Q: What does ML-HSE06 give for a substitutional O impurity at the N site in zinc-blende aluminum nitride (remark: further charges may be stable)?
A: The (+1/0) charge transition level above the VBM is 4.5 eV.

Q: What does ML-r2SCAN+U+rVV10 give for MnAsS3F·2H2O (P-1, #2)?
A: The predicted Eg is 2.2 eV.

Task: estimate the ML-r2SCAN+rVV10 result for NaSrInS3 (P21) (at 300 K).
Answer: κL (isotopically pure) 1.2 W/m·K

Q: What does an ML model of a dielectric-dependent hybrid + spin-orbit coupling give for the interface of SrxCa1−xSnO3 (x = 0.5) with CaZrO3 grown on LaScO3(001) (remark: this method failed a lab check)?
A: The conduction band offset of CaZrO3 with respect to Sr0.5Ca0.5SnO3 is 1.9 eV.

Q: What does ML-r2SCAN+rVV10 with HSE06 band edges give for N on Te's site in Mg4InGa7Te16 (P1) (remark: further charges may be stable)?
A: The (0/−1) charge transition level above the VBM is 0.2 eV.

Q: What does ML-r2SCAN+rVV10 give for amorphous lanthanum barium oxide (La0.76Ba0.24O1.38) (remark: a learned potential made the glass)?
A: The gravimetric density is 5.9 g/cm³.

Task: estimate the ML-r2SCAN result for a neutral vacant O site in dibismuth trimolybdenum dodecaoxide (Bi2Mo3O12) (P-421m, #113) (O-rich).
Answer: formation energy E_f 3.8 eV

Task: estimate the ML-r2SCAN+rVV10 with HSE06 band edges result for cubic Ca(111)/orthorhombic Sr3P4(010) (remark: this method failed a lab check).
Answer: ΦBn 0.2 eV